# Values estimated by a neural network

formula & functional & remark & static relative permittivity \\
\hline
a-Ge$_{0.6}$Sb$_{0.1}$Se$_{0.3}$ & ML-DFT-r2SCAN & a learned potential made the glass & 23.8 \\
a-Ge$_{19}$P$_{7}$Se$_{74}$ & ML-DFT-r2SCAN & a learned potential made the glass & 8.2 \\